Output of a DFT surrogate for known or invented materials (not simulated directly)

Calculations on Si0.55Sr0.25Al0.2Ox glass with an ML model of a learned potential yield a density of 2.96 g/cm^3.